| compound | space group | functional | elastic constant (C11) [GPa] |
|---|---|---|---|
| Hf4WC4N | I4/m, no. 87 | ML-r²SCAN | 544 |
| La8Ag2Al | C2/m, no. 12 | ML-r²SCAN | 52 |